# A fitted model's guesses for known or invented materials (not calculations)

When the (110) surface plane of SrTi2Al12Ir2Pd3 (P4/nmm, No. 129) is calculated with an ML model of the study of adsorption in HSE06+D4 (starting from r²SCAN's structures), the adsorption energy ΔE_H calculated with HSE06+D4 is -0.92 eV.

When LiCuMnGeO4 (I-4, No. 82) is calculated with ML-HSE06, on the structure from r²SCAN+U, the ion-clamped dielectric constant is 3.63.

When the Os impurity in W at T = 600 K is calculated with ML-r2SCAN, the free energy of solute segregation to grain boundaries is -1.23 eV.

When Ni_Zn in Cu2ZnSiTeS3 (Cm, No. 8) is calculated with ML-DD-RSH-CAM (remark: further charges may be stable), the (0/−1) level relative to the valence band maximum is 1.47 eV.